crystal & space group & case & functional & remark & result \\
\hline
C2/m TaSb2(20-1) on Fm-3m Tl2PtCl6(110) & - & - & ML-r²SCAN+rVV10 with HSE06 band edges & this method failed a lab check & ΦBn 0.4 eV \\
Nb2Se5Zn2 & P21/c, No. 14 & (001) surface & ML-r²SCAN+rVV10 & - & specific surface energy 0.3 J/m2 \\
PtCoO2(0001) [R-3m] on a KErS2(10-14) [R-3m] substrate, lattice match 2 & - & - & ML-r²SCAN+rVV10 with HSE06 band edges & this method failed a lab check; 4f levels left out & ΦBn 0.9 eV \\
Al2Zn12PtRh3 & P4/mmm & (112) surface & ML-DFT (r2SCAN) & - & work function 4.5 eV \\
CsS2Sb & P21/c, No. 14 & (001) surface, from the bulk band edges & ML-DFT (r2SCAN) & - & ionization potential (IP) 4.6 eV \\
amorphous Si-Zr-B-O-N (cation ratio Si:Zr:B = 54:33:13, N/(N+O) = 0.2) & - & - & ML-DFT (r2SCAN) & a learned potential made the glass & static dielectric constant ε0 9 \\
a-Al0.5Zr0.5O1.27N0.32 on top of GaN & - & - & ML-r²SCAN with hybrid band edges & a learned potential made the glass; this method failed a lab check & conduction band offset ΔEc (positive if lower in the semiconductor) 1.4 eV \\
ordered TmIn0.875Ga0.125Se0.375S2.625 & P4/mnc, No. 128 & - & ML-r²SCAN+rVV10 & - & electron band mass 0.4 m0 \\